Source of all values: a machine-learned model estimating the named method's output, not calculations or measurements. Some random noise has been added.

When Bi occupying one O site adjacent to C occupying one O site in Cu2O (Pn-3m) (remark: all defects neutral) is treated with ML-estimated HSE06, the binding energy is 0.33 eV.
Going by ML-estimated r2SCAN, the relaxed separation energy per unit area for Al(111) on wurtzite-type AlN(10-10) with 8.1 atoms of N per square nanometre between them (remark: not checked against measurements) should be 2.5 J/m2.
In this work, the segregation energy (dopant energy at the best interface site minus that inside the semiconductor) for the Li_i defect at the interface between La5Si3 and SiGe(001) (remark: an idealized interface) at the ML-estimated r2SCAN level is about -0.2 eV.
For one In atom in place of a host Si atom at an interface site in the V3Si (A15)/SiGe(001) stack (remark: an idealized interface), the ML-estimated r2SCAN interfacial segregation energy (energy at the preferred interface site, taking the semiconductor interior as zero) is about -1.05 eV.
When the Ti_i defect as a nearest neighbour of a single S interstitial in zinc-blende InP is treated with ML-estimated HSE06, the defect-pair binding energy (all species neutral, positive for attraction) is 1.5 eV.
The complex binding energy (sum of the two neutral formation energies minus that of the neutral pair) that ML-estimated HSE06 assigns to a defect pair in SiGe with Ba on the Si sublattice next to a single Co interstitial is 2.15 eV.
The pair binding energy (neutral charge states, negative if unbound) for monolayer MoTe2 containing an added O atom on top of the layer and the Mn adatom as nearest neighbours, according to ML-estimated HSE06, is 0.8 eV.
System: Hf at an interstitial site at the plane of contact between V5Si3 (relaxed from COD 1539602) and SiGe(001) (remark: an idealized interface); functional: ML-estimated r2SCAN; segregation energy (best interface site versus semiconductor bulk, negative values favour pile-up): -3.2 eV.
The ML-estimated HSE06 value of the incremental interstitial binding energy for a single Ru interstitial held at a single Te4V defect in silicon (remark: all defects neutral) is 0.7 eV.
For the Ce(001)/anti-CdI2-type Ta2C(01-12) stack with S at 5.3 atoms per nm² between the layers (remark: this method has passed no lab check, and failed one on pairs that react), ML-estimated r2SCAN+rVV10 gives the interfacial work of separation as 2.8 J/m².
When the Zr_i defect at the buried interface of amorphous Al2Mg2O5-covered Si(001) (remark: an idealized interface; a learned potential made the glass) is treated with ML-estimated r2SCAN, the segregation energy (negative when the best interface site is more stable than a site inside the semiconductor) is about -0.2 eV.
The neutral-pair binding energy for one H atom in place of a host N atom with Ga substituting for B as its nearest neighbour in bulk hexagonal BN, according to ML-estimated HSE06, is 4.4 eV.
ML-estimated r2SCAN+rVV10 | a layer of Os(0001) on a substrate of TaN(10-11) (ε-TaN structure) with an amount of F equivalent to 0.47 ML sandwiched between them (remark: this method has passed no lab check, and failed one on pairs that react) | impurity-modified work of separation | 0.8 J/m²
The ML-estimated r2SCAN data give the relaxed work of separation (cost per unit area of detaching the film, with the impurity on the more favourable face) for Na(110) deposited over 5.8 atoms/nm² of H on TiO2-ended cubic perovskite-type SrTiO3(001) (remark: not checked against measurements) as 1.3 J/m2.
Next is the Ni(001)/RuO2(110) (rutile structure) junction incorporating Cl at an areal density of 11.5 nm^-2 (remark: this method has passed no lab check, and failed one on pairs that react), where ML-estimated r2SCAN+rVV10 puts the relaxed work of separation (impurity left on the energetically preferred surface) at 0.82 J/m2.
Note on a single Co interstitial immediately neighbouring Y occupying one Ge site in germanium: binding energy (energy released when two neutral defects form a neutral pair) with ML-estimated HSE06 is 1.41 eV.
